{"formula": "Cu", "sg": "Fm-3m", "case": "dilute Ag solute", "xc": "ML-r²SCAN", "enthalpy of solution from the pure element [eV]": 0.61}
{"formula": "Sc₅Si₃/AlGaN₂(0001)", "xc": "ML-r2SCAN with HSE06 band edges", "remark": "this method failed a lab check", "n-type barrier height [eV]": 0.71}
{"formula": "Mn₆O₅F₁₉", "sg": "Cm", "xc": "ML-r2SCAN+U+rVV10", "effective mass of holes [m0]": 12.8}
{"formula": "ErPt₂/GaN(000-1)", "xc": "ML-r2SCAN with HSE06 band edges", "remark": "this method failed a lab check; 4f levels left out", "n-type barrier height [eV]": 0.38}
{"formula": "NaAg₂Cl₄", "sg": "Imma", "xc": "ML-r2SCAN+rVV10", "ΔHf [eV per atom]": -1.02}
{"formula": "C2/c Y2MoO6(010) on R-3 MgTiO3(01-12)", "xc": "ML-r2SCAN+rVV10 with HSE06 band edges", "valence band offset of Y₂MoO₆ with respect to MgTiO₃ [eV]": 0.51}
{"formula": "KPt₂S₃", "sg": "R-3m", "case": "temp. 300 K", "xc": "ML-r2SCAN+rVV10", "lattice thermal conductivity κl in the absence of isotopic disorder [W m⁻¹ K⁻¹]": 4.0}
{"formula": "(100)-oriented BaSr₂Ga₁₂Te₂₁ surface", "sg": "Pmn2₁", "xc": "ML-r²SCAN", "DFT-r2SCAN adsorption energy of atomic carbon [eV]": 4.40}
{"formula": "(01-18)-oriented Nd₅Y₆AsC₂Se₈ surface", "sg": "R3m", "xc": "ML-r²SCAN", "work function Φ [eV]": 2.67}
{"formula": "Sr₂AlGeRu₂O₁₀", "sg": "P2/c", "xc": "ML-GGA-PBEsol", "εs": 21.4}
{"formula": "a-Ge₁₃As₄₇Te₄₀ (at.%)", "xc": "ML-r2SCAN+rVV10", "remark": "a learned potential made the glass", "gravimetric density [g/cm3]": 5.19}
{"formula": "Pa₃SiC", "sg": "Im-3m", "xc": "ML-r²SCAN", "plasma energy ħω_p [eV]": 3.35}
{"formula": "monolayer α-In2Se3 (tetrahedral In down) on Al(100)", "xc": "ML-r2SCAN+rVV10 with HSE06 band edges", "remark": "this method failed a lab check", "n-type barrier height [eV]": 0.33}
{"formula": "In₆Ni₇Ge₂₁Te₂", "sg": "P3", "xc": "ML-r²SCAN", "estimated band gap Eg [eV]": 0.00}
{"formula": "CsLiCr₂S₄", "sg": "R3", "xc": "ML-r²SCAN", "ΔHf [eV per atom]": -1.22}
{"formula": "a-P₂O₅–ZrO₂–Ta₂O₅–CaO (25.2 mol% P₂O₅, 41.7 mol% ZrO₂, 18.7 mol% Ta₂O₅, 14.4 mol% CaO)", "xc": "ML-r2SCAN+rVV10", "remark": "a learned potential made the glass", "modulus of elasticity [GPa]": 76}